{"formula": "MnSnGeO4", "sg": "Pnma", "xc": "ML-r²SCAN+U+rVV10", "bulk modulus B [GPa]": 74}
{"formula": "CoPt6In", "sg": "R-3", "xc": "ML-r2SCAN meta-GGA", "bulk modulus B [GPa]": 227}
{"formula": "LaScSe3", "sg": "Pnma", "xc": "ML-r²SCAN+rVV10", "bulk modulus B [GPa]": 71}
{"formula": "YRhTe", "sg": "R3m", "xc": "ML-r2SCAN meta-GGA", "bulk modulus B [GPa]": 102}
{"formula": "BaCoInSi", "sg": "F-43m", "xc": "ML-r2SCAN meta-GGA", "bulk modulus B [GPa]": 48.3}
{"formula": "Ag2PdIr", "sg": "I4/mmm", "xc": "ML-r2SCAN meta-GGA", "bulk modulus B [GPa]": 169}
{"formula": "As2Mo2O11", "sg": "Imm2", "xc": "ML-r²SCAN+rVV10", "bulk modulus B [GPa]": 67}
{"formula": "Nb2Au6Al", "sg": "C2/m", "xc": "ML-r2SCAN meta-GGA", "bulk modulus B [GPa]": 168}
{"formula": "LiCrSnS4", "sg": "Imma", "xc": "ML-r²SCAN+rVV10", "bulk modulus B [GPa]": 65}
{"formula": "Y5In3", "sg": "P63/mcm", "xc": "ML-r2SCAN meta-GGA", "bulk modulus B [GPa]": 54}
{"formula": "PtV2S7", "sg": "C2/m", "xc": "ML-r2SCAN meta-GGA", "bulk modulus B [GPa]": 34.4}
{"formula": "K5Ge3Sb4As", "sg": "C2/m", "xc": "ML-r²SCAN+rVV10", "bulk modulus B [GPa]": 17.7}
{"formula": "ZnAl7", "sg": "Fm-3m", "xc": "ML-r2SCAN meta-GGA", "bulk modulus B [GPa]": 92}
{"formula": "Ni2Nb5Mo2N6", "sg": "P3m1", "xc": "ML-r²SCAN+rVV10", "bulk modulus B [GPa]": 311}
{"formula": "Zn3CoPd3Pt", "sg": "Pc", "xc": "ML-r2SCAN meta-GGA", "bulk modulus B [GPa]": 169}
{"formula": "Cr6Fe7", "sg": "R-3m", "xc": "ML-r2SCAN meta-GGA", "bulk modulus B [GPa]": 136}
{"formula": "MgMnTeO6", "sg": "P-31c", "xc": "ML-r²SCAN+U", "bulk modulus B [GPa]": 138}
{"formula": "Na2RhH2", "sg": "I4/mmm", "xc": "ML-r²SCAN+rVV10", "bulk modulus B [GPa]": 37.1}
{"formula": "Ti3V3N", "sg": "Fd-3m", "xc": "ML-r2SCAN meta-GGA", "bulk modulus B [GPa]": 171}
{"formula": "C18H20Br4InO6", "sg": "P-1", "xc": "ML-r²SCAN+rVV10", "bulk modulus B [GPa]": 13.3}
{"formula": "Hf2AgN", "sg": "P63/mmc", "xc": "ML-r2SCAN meta-GGA", "bulk modulus B [GPa]": 157}
{"formula": "SrCaYInTe4", "sg": "P2/m", "xc": "ML-r2SCAN meta-GGA", "bulk modulus B [GPa]": 35.6}
{"formula": "BaSrIrGa", "sg": "R3m", "xc": "ML-r²SCAN+rVV10", "bulk modulus B [GPa]": 25.5}
{"formula": "InSn2Bi", "sg": "R3m", "xc": "ML-r²SCAN+rVV10", "bulk modulus B [GPa]": 45.8}